# Estimates from a network trained on simulations for possibly hypothetical materials (not calculations)

ML-r2SCAN with hybrid band edges run on a-Si₀.₈Al₀.₂O₁.₃₈N₀.₃₅–InGaAs₂ interface (remark: a learned potential made the glass; this method failed a lab check) finished: ΔE_c (Si₀.₈Al₀.₂O₁.₃₈N₀.₃₅ relative to InGaAs₂) = 4.17 eV
ML-r2SCAN meta-GGA run on Sr₆YGa(BO₃)₆ (R3̄, #148), (112̄0) surface, from the bulk band edges finished: E_vac − E_VBM = 4.28 eV